Machine-learning estimates, not calculations

Task: estimate the ML-estimated r²SCAN+rVV10 result for a film of hexagonal tungsten diboride (0001) on hexagonal Ba₄Ta₂O₉(0001) (remark: this method failed a lab check: work of separation).
Answer: work of separation 0.6 J/m²

Q: What does ML-estimated r²SCAN+rVV10 give for a film of orthorhombic BaPdS₂(010) on orthorhombic Ba₂PdF₆(111)?
A: The work of separation is 1 J/m².

Task: estimate the ML-estimated r²SCAN+rVV10 result for a film of orthorhombic Ti₆Ge₅(010) on trigonal SrZn₂P₂(101̄1) (remark: this method failed a lab check: work of separation).
Answer: work of separation 1 J/m²

Q: What does ML-estimated r²SCAN+rVV10 give for a film of cubic tantalum(110) on tetragonal cadmium tin arsenide (110) (remark: this method failed a lab check: work of separation)?
A: The work of separation is 2.7 J/m².

Q: What does ML-estimated r²SCAN+rVV10 give for P63/mmc V2GaC(10-10) on Pm-3n Nb3Pt(110)?
A: The work of separation is 3.2 J/m².

Task: estimate the ML-estimated r²SCAN+rVV10 result for a film of cubic YbHg(111) on rhombohedral ferric oxide (0001) (remark: this method failed a lab check: work of separation).
Answer: work of separation 3.2 J/m²

Q: What does ML-estimated r²SCAN+rVV10 give for Pm-3m TbHg(100) on I41/amd NbBO4(110) (remark: this method failed a lab check: work of separation)?
A: The work of separation is 2.7 J/m².

Task: estimate the ML-estimated r²SCAN+rVV10 result for a film of cubic TbHg(111) on cubic tantalum(110).
Answer: work of separation 3 J/m²